Values estimated by a neural network (not simulated directly):

Compound	Space group	System	Theory	Result
MgBe3Se4	P-43m	temperature: 300	ML-r²SCAN+rVV10	average LTC at 300 K excluding isotope scattering, from r2SCAN Boltzmann transport calculations 33 W/m·K
CaPbW2O8	I-4	temperature: 300	ML-r2SCAN	average LTC at 300 K excluding isotope scattering, from r2SCAN Boltzmann transport calculations 1.4 W/m·K
TlErS2	R-3m	T = 300 K	ML-r²SCAN+rVV10	lattice thermal conductivity κ_pure of isotopically pure material 2.1 W/m·K
MgWO4	Pnma	at 300 K	ML-r²SCAN+U	lattice thermal conductivity κ_pure of isotopically pure material 2.8 W/m·K
CaSeO4	P-42m	-	ML-r2SCAN	average LTC at 300 K excluding isotope scattering, from r2SCAN Boltzmann transport calculations 3.1 W/m·K
Li3Ag3P2S8	P1	temperature: 300	ML-r2SCAN	average LTC at 300 K excluding isotope scattering, from r2SCAN Boltzmann transport calculations 0.7 W/m·K
Cd3ZnTe4	P-43m	T = 300 K	ML-r²SCAN+rVV10	lattice thermal conductivity κ_pure of isotopically pure material 4 W/m·K
Sr5Bi2O2	P4/mmm	at 300 K	ML-r²SCAN+rVV10	lattice thermal conductivity κ_pure of isotopically pure material 2.4 W/m·K
Cs2NaInP2	Ibam	temperature: 300	ML-r²SCAN+rVV10	average LTC at 300 K excluding isotope scattering, from r2SCAN Boltzmann transport calculations 1.6 W/m·K
GaAl7As8	F-43m	-	ML-r²SCAN+rVV10	average LTC at 300 K excluding isotope scattering, from r2SCAN Boltzmann transport calculations 59 W/m·K
Zn5Si5Ag10Te12S8	I-4	temperature: 300	ML-r2SCAN	average LTC at 300 K excluding isotope scattering, from r2SCAN Boltzmann transport calculations 0.4 W/m·K
Ga2Sb2TeSe5	Cc	-	ML-r²SCAN+rVV10	average LTC at 300 K excluding isotope scattering, from r2SCAN Boltzmann transport calculations 1.1 W/m·K
Na3Ca8CuSe9O	Pmm2	at 300 K	ML-r²SCAN+rVV10	lattice thermal conductivity κ_pure of isotopically pure material 2.3 W/m·K
Ca2La2SbAuO9	Pbcn	T = 300 K	ML-r2SCAN	lattice thermal conductivity κ_pure of isotopically pure material 2.6 W/m·K
CsRbCo2F6	C2/m	T = 300 K	ML-r²SCAN+U+rVV10	lattice thermal conductivity κ_pure of isotopically pure material 1.5 W/m·K
C12H16O7	P-1	T = 300 K	ML-r²SCAN+rVV10	lattice thermal conductivity κ_pure of isotopically pure material 1.3 W/m·K